crystal; symmetry; theory; mh* [m0]
Sr2Ca2BeZnW2O12; P3m1; ML-r2SCAN; 2.53
C₂₆H₂₈Cl₂N₄O₂RuS₂; C2; ML-r2SCAN+rVV10; 19.4
MgInGaTeSe₃; P1; ML-r2SCAN+rVV10; 0.83
CdGa₂SiAs₄; I-4; ML-r2SCAN+rVV10; 0.36
FrNaSb₂S₂O₂; C2/m; ML-r2SCAN+rVV10; 1.72
BaLa₂H₈; Immm; ML-r2SCAN; 0.62
perovskite lanthanum lutetium oxide; -; ML-r2SCAN; 1.82
MgFeSi2Te6; C2/c; ML-r2SCAN+U; 2.18